Estimated by a model fitted to DFT

estimated r2SCAN+rVV10 gives PtGe<sub>2</sub>(101) (Pnnm) on a ZrSiO<sub>4</sub>(100) (I4<sub>1</sub>/amd) substrate (remark: this method failed a lab check: work of separation) a work of separation of 0.81 J/m².
estimated r2SCAN+rVV10 predicts that Mo(100) (Im-3m) on a Nd(0001) (P6<sub>3</sub>/mmc) substrate has a work of separation of 3.36 J/m².
estimated r2SCAN+rVV10 gives a film of Cu(001) on O-terminated PtCoO<sub>2</sub>(0001) (remark: this method has passed no lab check, and failed one on pairs that react) a work of separation of 3.36 J/m².
estimated r2SCAN+rVV10 predicts that a film of La(001) on MgB<sub>2</sub>(10−11) (remark: this method has passed no lab check, and failed one on pairs that react) has a work of separation of 2.34 J/m².
estimated r2SCAN+rVV10 predicts that ZrTe<sub>3</sub>(001) (P2<sub>1</sub>/m) on a PtIn<sub>2</sub>(111) (Fm-3m) substrate has a work of separation of 0.65 J/m².
estimated r2SCAN+rVV10 gives Pd<sub>4</sub>S(110) (P-42<sub>1</sub>c) on a TlCl(100) (Pm-3m) substrate (remark: this method failed a lab check: work of separation) a work of separation of 1.08 J/m².
estimated r2SCAN+rVV10 gives Ru(0001) on Mg-ended MgB2(0001) (aluminium diboride structure) (remark: this method has passed no lab check, and failed one on pairs that react) a work of separation of 3.56 J/m².
estimated r2SCAN+rVV10 predicts that NbN(10-10) (P-6m2) on a BaZnO<sub>2</sub>(01-12) (P3<sub>1</sub>21) substrate (remark: this method failed a lab check: work of separation) has a work of separation of 1.45 J/m².